Estimates, from a fitted model

For each compound: ML-estimated bulk modulus K [GPa]; ML-estimated characteristic Debye temperature [K]; ML-estimated atomic volume [Å³]; ML-estimated thermal conductivity κ [W/(m K)]
hexagonal Eu$_2$BeAs$_2$ (P6$_3$/mmc) is 54 260 24.0 2.17
LiCdIO$_5$ is 80 350 12.28 2.30
CsMnTe$_4$ is 15.1 130 38.3 0.73
BeCoTe6Mo3O23 is 44.6 300 13.98 1.54
HoAs$_5$ is 62 270 22.4 2.07
GdPd3B0.308P0.132 is 146 250 16.28 15.3
Lu5Al11O24 is 195 640 10.36 9.7
LaCu$_2$P$_2$ is 94 340 17.42 11.6
Zr3N1.95C0.05 is 195 460 14.37 17.3
MnIrF is 157 300 13.40 15.8
Ni$_{0.2}$Co$_{0.832}$Nb$_3$S$_6$ is 90 370 17.20 3.05
Mg$_4$MnNi$_2$ is 71 380 16.90 26.8
LuO is 168 350 13.05 26.0
MgPt3C is 195 210 13.83 10.4
Eu$_2$Te$_3$ is 42.0 170 32.5 1.39
Tb$_{0.01}$Dy$_{0.99}$ is 40.6 180 31.6 8.8